# Machine-learning estimates for materials that may not exist (not first-principles results)

When the (011) surface of PtScO (P21/c) is calculated with ML-RPBE, the N adsorption energy (RPBE) is 0.7 eV.

When a (11-20) slab of hexagonal GdInO3 (gadolinium indate) (P63cm, no. 185) is calculated with an ML model of the study of adsorption in HSE06 (starting from r²SCAN's structures), the CO adsorption energy (HSE06) is -0.3 eV.